CuGeF4 [Pmn21, no. 31] by ML-r2SCAN+U → relative change in magnetic moment per unit volumetric strain, (dM/M)/(dV/V) 0.03
Pu2GaSiF11 [P-1, no. 2] by ML-r2SCAN+U → energy span of the magnon dispersion 0.87 meV
YRuSi [Pnma, no. 62] by ML-r2SCAN → reflectance trough wavelength 524 nm
SrAlO(ScO3) [Ccc2, no. 37] by ML-r2SCAN → largest effective transverse piezoelectric coefficient of a clamped film 0.80 C/m2
LaCo12B6 [P-4] by ML-r2SCAN → relative change in magnetic moment per unit volumetric strain, (dM/M)/(dV/V) 1.56
PbMnO4Tc [Pmn21, no. 31] by ML-r2SCAN → Debye temperature from the mean phonon frequency 577 K
InBi5 [Cmmm, no. 65] by ML-r2SCAN → position of the lowest plasmon resonance 12.9 eV
Ca8NiAl2 [C2/m, no. 12] by ML-r2SCAN → imaginary part of the interband dielectric function at 1.5 eV 18.9
Y6AuS5 [C2/m, no. 12] by ML-r2SCAN+rVV10 → lightness in the CIE L*a*b* color space 80.2
Rb2NiZrO4 [I-4, no. 82] by ML-r2SCAN+U → mass per unit volume 4.42 g/cm3
La2Ti3In3CuNO [P-3m1, no. 164] by ML-r2SCAN → electronic DOS at the Fermi energy 0.536 per eV per atom
Tl4Cd4P12Se27O9 [Cmc21, no. 36] by ML-r2SCAN+U → valence band DOS mass 4.6 m₀